# Surrogate-model predictions for possibly hypothetical materials

Compound; Space group; Functional; Result
C6H6ClN; P21/c; ML-r2SCAN+rVV10; hole effective mass along c 3.9 m₀
Y7ScZnO13; P-1; ML-DFT-r2SCAN; conduction-band effective mass along c 0.55 m₀